Estimated by a model fitted to DFT

1. orthorhombic SrCO3(100) on top of SiO2(101) (P4_12_12): ML-estimated r2SCAN+rVV10 interfacial work of separation 2.44 J m-2
2. I4/mmm BaO2(001) on Fm-3m K2O(111): ML-estimated r2SCAN+rVV10 interfacial work of separation 0.41 J m-2
3. orthorhombic YSi(111) on top of cubic YP(100): ML-estimated r2SCAN+rVV10 interfacial work of separation 1.16 J m-2
4. cubic BaSnO3(100) on top of orthorhombic CrSBr(001): ML-estimated r2SCAN+rVV10 interfacial work of separation 0.34 J m-2
5. Fm-3m RbBr(100) on P-3m1 ZrSe2(0001): ML-estimated r2SCAN+rVV10 interfacial work of separation 0.21 J m-2
6. bcc Nb(110) on top of rhombohedral BaTiF6(11-20): ML-estimated r2SCAN+rVV10 (remark: this method failed a lab check: work of separation) interfacial work of separation 0.81 J m-2
7. Ga(010) on TiC(110) (rock salt structure): ML-estimated r2SCAN+rVV10 (remark: this method has passed no lab check, and failed one on pairs that react) interfacial work of separation 3.34 J m-2
8. orthorhombic InBr(010) on top of ferroelectric orthorhombic HfO2(100): ML-estimated r2SCAN+rVV10 interfacial work of separation 0.36 J m-2
9. P63/mmc BaAgSb(10-12) on Pna21 ZnSiN2(100): ML-estimated r2SCAN+rVV10 interfacial work of separation 1.41 J m-2
10. hexagonal VB2(10-12) on top of tetragonal AgGaS2(101): ML-estimated r2SCAN+rVV10 (remark: this method failed a lab check: work of separation) interfacial work of separation 2.38 J m-2
11. Hf(0001)/Ta-ended Ta2N(10−11) (ε-Fe2N structure) interface: ML-estimated r2SCAN+rVV10 (remark: this method has passed no lab check, and failed one on pairs that react) interfacial work of separation 4.47 J m-2
12. hexagonal Ru(0001) on top of B2 HoRh(100): ML-estimated r2SCAN+rVV10 interfacial work of separation 4.35 J m-2